Rough figures, taken from calculations and perturbed at random.

Approximate r2SCAN meta-GGA predicts the ΔEm for migration in the (0 0 1) plane for migration of the argon interstitial in wurtzite GaN (net charge 0) to be 1.37 eV.
Q: What is the approximate r2SCAN meta-GGA metastable triple donor level (+2/+3) above Ev for the (C_{O}–Zr_{Hf}) defect complex in o-HfO2 (Pca21, No. 29)? A: 1.82 eV.
Approximate HSE06 hybrid DFT dopant energy at the interface relative to that in bulk In0.5Ga0.5P for boron incorporated on aluminum, gallium or indium sites at the interface between In0.5Al0.5P and the In0.5Ga0.5P(001) substrate (1.55×10¹⁴ atoms/cm²): about 0.02 eV.
For Cl migration by the vacancy mechanism in Sc2O3 (Ia-3, bixbyite, on O's site, paired with a vacancy of O, charge +1) (remark: At the lowest form or the saddle a carrier is only weakly bound, and spreads over much of the supercell), approximate HSE06 hybrid DFT gives the highest saddle-point energy for solute jumps as 2.39 eV.
Entry for MoSe2/InSe bilayer: approximate r2SCAN+rVV10 with HSE06 band edges conduction band offset Ec(MoSe2) − Ec(InSe) = 0.67 eV.
Here the valence band offset Ev(phosphorene) − Ev(In2Se3-oct) for In2Se3-oct/phosphorene bilayer (remark: unreliable, as it has next to no gap; this method failed a lab check: barrier for holes) is given by approximate r2SCAN+rVV10 with HSE06 band edges as about 1.26 eV.
Within the approximate PBE0 approximation, the pairing energy (P_{Si}^+1 + H_{i}^+1 -> (P_{Si}-H_{i})^+2, positive if bound) for the (P_{Si}–H_{i}) defect complex in zircon-type HfO4Si takes the value -0.3 eV.
In this work, the E(dopant in In0.25Ga0.75As) − E(dopant in GaAs) for Se in place of As at the interface of In0.25Ga0.75As on GaAs(001) (1.56×10¹⁴ per cm²) at the approximate HSE06 hybrid DFT level is -0.1 eV.
Here the energy difference ΔE (substitutional site in the 2nd Ge atomic plane minus main interfacial site) for Al in place of Ge or Si at the interface of Ge on Si(110) (1.59×10¹⁴ per cm²) is given by approximate HSE06 hybrid DFT as about 0.0 eV.
With approximate r2SCAN meta-GGA, the lowest energy found at a separation of 5.91 Å relative to the nearest-neighbor pair (charge state -2) for the (Be_{In}–Be_{In}) defect complex in zinc-blende InP (F-43m, No. 216) is about -0.35 eV.
The approximate r2SCAN meta-GGA data give the change in ΔEv and ΔEc (GaP − Si) for substitutional Ge on the Si site at the GaP/Si(001) interface (1.69×10¹⁴ atoms/cm²) as -0.02 eV.
[approximate r2SCAN meta-GGA] The dopant energy at the interface relative to that in bulk Si0.5Ge0.5 for N_Ge or N_Si at the Si0.5Ge0.5/Si(001) interface (1.69×10¹⁴ atoms/cm²) (remark: another sort of site lies lower; the alloy is an ordered stand-in) is -0.3 eV.
The approximate r2SCAN meta-GGA functional places the double donor level (+1/+2) above Ev for the (Ge_{Ga}–O_{i}) defect complex in monoclinic Ga2O3 at 0.22 eV.
The approximate HSE06 hybrid DFT value of the donor level (0/+1) below Ec for a vacancy of Si next to interstitial O in 4H-SiC (P63mc) (remark: v_Si–O_i(0) can rearrange into a lower defect; v_Si–O_i can rearrange into a lower defect) is about 2.8 eV.
The approximate HSE06 hybrid DFT result for the pairing energy (Fermi energy at mid-gap, positive if bound) of the (Zn_{Ga}–Zn_{Ga}) defect complex in zinc-blende GaP is about -0.33 eV.
For Fd-3m Gd2Ti2O7(100) on P63mc CdSe(11-20) (remark: 4f levels left out), the conduction band offset Ec(Gd2Ti2O7) − Ec(CdSe) expected from approximate r2SCAN+rVV10 with HSE06 band edges is about 2.2 eV.
